Ag<sub>2</sub>GeS<sub>3</sub> (Cmc2<sub>1</sub>), arsenic atom occupying a sulfur lattice site, in the growth that favours it most / ML-r2SCAN with HSE06 band edges (remark: further charges may be stable) / defect formation energy at mid-gap: 0.79 eV
CdBaTe<sub>2</sub> (P-4m2), cadmium-on-barium antisite defect, in the growth that favours it most / ML-r2SCAN+rVV10 with HSE06 band edges (remark: further charges may be stable) / defect formation energy at mid-gap: 0.61 eV
Mg<sub>4</sub>CaO<sub>5</sub> (C2/m), calcium self-interstitial, in the growth that favours it most / ML-r2SCAN with HSE06 band edges (remark: further charges may be stable) / defect formation energy at mid-gap: 5.36 eV
InGaO<sub>3</sub> (P6<sub>3</sub>/mmc), promethium atom occupying an indium lattice site, in the growth that favours it most / ML-r2SCAN with HSE06 band edges (remark: further charges may be stable) / defect formation energy at mid-gap: 1.07 eV
BaCrSeF (P4/nmm), fluorine-on-selenium antisite defect, in the growth that favours it most / ML-r2SCAN with HSE06 band edges (remark: further charges may be stable) / defect formation energy at mid-gap: 1.70 eV
La<sub>3</sub>AlSe<sub>6</sub> (Cmc2<sub>1</sub>), sulfur atom occupying a selenium lattice site / an ML model of the study of a defect (r2SCAN, against HSE06's band edges, with one trapped carrier's self-interaction removed) (remark: further charges may be stable) / defect formation enthalpy at mid-gap E<sub>F</sub> under the growth conditions most favourable to the defect: 0.21 eV
rhodium(III) iodide (RhI<sub>3</sub>) (C2/m), interstitial hydrogen atom / an ML model of the study of a defect (r2SCAN+rVV10, against HSE06's band edges) (remark: further charges may be stable) / defect formation enthalpy at mid-gap E<sub>F</sub> under the growth conditions most favourable to the defect: 1.81 eV
BeCdTe<sub>2</sub> (R3m), interstitial hydrogen atom / an ML model of the study of a defect (r2SCAN+rVV10, against HSE06's band edges) (remark: further charges may be stable) / defect formation enthalpy at mid-gap E<sub>F</sub> under the growth conditions most favourable to the defect: 1.39 eV
GeAs<sub>2</sub>Se<sub>4</sub> (R-3m), potassium atom occupying a germanium lattice site / an ML model of the study of a defect (r2SCAN+rVV10, against HSE06's band edges) (remark: further charges may be stable) / defect formation enthalpy at mid-gap E<sub>F</sub> under the growth conditions most favourable to the defect: 0.55 eV
Sb<sub>3</sub>O<sub>4</sub>F (P2/c), missing antimony atom, in the growth that favours it most / ML-r2SCAN with HSE06 band edges (remark: further charges may be stable) / defect formation energy at mid-gap: 2.11 eV
CaSc<sub>2</sub>Te<sub>4</sub> (P2/m), interstitial hydrogen atom / an ML model of the study of a defect (r2SCAN+rVV10, against HSE06's band edges) (remark: further charges may be stable) / defect formation enthalpy at mid-gap E<sub>F</sub> under the growth conditions most favourable to the defect: 1.67 eV
zinc oxide (ZnO) (Fm-3m), interstitial hydrogen atom / an ML model of the study of a defect (r2SCAN, against HSE06's band edges) (remark: further charges may be stable) / defect formation enthalpy at mid-gap E<sub>F</sub> under the growth conditions most favourable to the defect: 0.83 eV
Dy2OS2 (P21/c), N on S's site, in the growth that favours it most / ML-r2SCAN with HSE06 band edges (remark: further charges may be stable) / defect formation energy at mid-gap: 1.89 eV
Ga3AlN4 (Cm), Cu on Al's site / an ML model of the study of a defect (r2SCAN, against HSE06's band edges, with one trapped carrier's self-interaction removed) (remark: further charges may be stable) / defect formation enthalpy at mid-gap E<sub>F</sub> under the growth conditions most favourable to the defect: 3.78 eV
chromium trioxide (CrO<sub>3</sub>) (Pbcn), oxygen self-interstitial, in the growth that favours it most / ML-r2SCAN with HSE06 band edges (remark: further charges may be stable) / defect formation energy at mid-gap: 1.89 eV
hydrogen (H) (Cmcm), interstitial lithium atom, in the growth that favours it most / ML-r2SCAN with HSE06 band edges (remark: further charges may be stable) / defect formation energy at mid-gap: 0.61 eV